crystal & case & method & remark & transition level above valence band (+1/0) [eV] \\
\hline
β-silicon triboride & substitutional As impurity at the Si site & ML-HSE06 & further charges may be stable & 1.87 \\